Crystal; Symmetry; Functional; Worst-axis resistivity scaling figure of merit ρ_0 × λ [×10⁻¹⁶ Ω m²]
CeCr2B6; Immm; ML-r2SCAN; 22.3
VMnP; P-62m; ML-r2SCAN; 31.5
Ta6RhTe; Cmcm; ML-r2SCAN; 30.8
Al3VFe2; P4/mmm; ML-r2SCAN; 47.4
Sr4PrCu8Sn2Bi7; P-4m2; ML-r2SCAN+rVV10; 142
Y-Ir-Ga compound Y2IrGa; P63/mmc; ML-r2SCAN; 20.6
TbCo4B (terbium cobalt boride); P6/mmm; ML-r2SCAN; 20.5
Sr4Mg2Ga7Ag3; Pmm2; ML-r2SCAN; 42.1
Ga9In8Al4SbAs2; Pmma; ML-r2SCAN; 30.0
Mn-In-Co-Pd compound Mn7In8CoPd4; C2/m; ML-r2SCAN; 29.9
Sc5In3Al; P63/mcm; ML-r2SCAN; 39.0
HfTiInAl; P4mm; ML-r2SCAN; 28.5